Estimates from a network trained on simulations for materials that may not exist (not calculations).

ML-r2SCAN meta-GGA gives ScTbBaO4 in Pnma a hole mass of 2.5 m_e.
ML-r2SCAN+rVV10 predicts that Tl2ZrIBr5 in I4mm has a hole mass of 1.1 m_e.